Surrogate-model predictions

estimated r²SCAN predicts that Pd migration by the interstitial mechanism in YOF (R-3m) (rhombohedral, charge +2) has a migration barrier of 2.1 eV. ML-estimated r²SCAN gives Al migration by the interstitial mechanism in SiGe (F-43m) (ordered zinc-blende, charge +3) a migration barrier of 0.86 eV.